{"compound": "V2Si5Se11S6", "space_group": "P-1, No. 2", "method": "ML-r2SCAN+rVV10", "remark": "without LO-TO splitting", "highest zone-center phonon [cm-1]": 589}